# Neural-network predictions for possibly hypothetical materials (not simulated directly)

With ML-HSE06+SOC, we obtain for Al₀.₈₇₅Ga₀.₁₂₅As₀.₇₅Sb₀.₂₅/GaAs₁₋ₓSbₓ (x = 0.9375) (substrate: GaP₀.₁₈₇₅Sb₀.₈₁₂₅(001)) (remark: this method failed a lab check) a conduction band offset of GaAs₀.₀₆₂₅Sb₀.₉₃₇₅ with respect to Al₀.₈₇₅Ga₀.₁₂₅As₀.₇₅Sb₀.₂₅ of 0.06 eV.

Calculations on InₓGa₁₋ₓSb (x = 0.0625)/In₀.₁₂₅Al₀.₀₆₂₅Ga₀.₈₁₂₅Sb (substrate: AlSb(110)) with ML-HSE06+SOC (remark: this method failed a lab check) yield a conduction band offset of In₀.₁₂₅Al₀.₀₆₂₅Ga₀.₈₁₂₅Sb with respect to In₀.₀₆₂₅Ga₀.₉₃₇₅Sb of 0.07 eV.

Calculations on AlₓGa₁₋ₓSb (x = 0.5)/Al₀.₆₈₇₅Ga₀.₃₁₂₅As₀.₂₅Sb₀.₇₅ (substrate: GaSb(110)) with ML-HSE06+SOC (remark: this method failed a lab check) yield a conduction band offset of Al₀.₆₈₇₅Ga₀.₃₁₂₅As₀.₂₅Sb₀.₇₅ with respect to Al₀.₅Ga₀.₅Sb of -0.04 eV.

Calculations on Al₀.₃₁₂₅Ga₀.₆₈₇₅As₀.₃₁₂₅P₀.₆₈₇₅/AlP (substrate: GaAs(001)) with ML-HSE06+SOC (remark: this method failed a lab check) yield a conduction band offset of AlP with respect to Al₀.₃₁₂₅Ga₀.₆₈₇₅As₀.₃₁₂₅P₀.₆₈₇₅ of -0.42 eV.